β-AlF3, sulfur-for-fluorine substitution | ML-r2SCAN with HSE06 band edges (remark: further charges may be stable) | charge-state transition level (+1/0) referenced to the VBM: 3.6 eV
monoclinic lutetium yttrium oxide (LuY3O6) (C2), oxygen monovacancy | ML-r2SCAN with HSE06 band edges (remark: further charges may be stable) | charge-state transition level (+1/0) referenced to the VBM: 4.1 eV